According to ML-r²SCAN+U, the NiVCaAsO7 (131) surface [Cmmm] (from the bulk band edges) has a VBM depth below vacuum of 7.26 eV.
At the ML-HSE06 level, the Ti5Cu2O11 (001) surface [P-1] (from the bulk band edges) shows a VBM depth below vacuum of 6.42 eV.
According to ML-HSE06, the (01-1) surface of C7H14N4O3 [P-1] (from the bulk band edges) has a VBM depth below vacuum of 6.31 eV.
At the ML-r²SCAN level, the (031) surface of Cs3LuAs2 [Ibam] (from the bulk band edges) shows a VBM depth below vacuum of 1.97 eV.
According to ML-HSE06, the CrFrGe2O6 (11-1) surface [C2/c] (from the bulk band edges) has a VBM depth below vacuum of 6.67 eV.
At the ML-r²SCAN level, the AlCsSi3O8 (201) surface [Cm] (from the bulk band edges) shows a VBM depth below vacuum of 7.53 eV.
At the ML-HSE06 level, the ThGaLaO5 (101) surface [C2/c] (from the bulk band edges) shows a VBM depth below vacuum of 6.85 eV.
According to ML-HSE06, the ordered Mg0.5Zn0.5F2 (112) surface [I41/a] (from the bulk band edges) has a VBM depth below vacuum of 10.82 eV.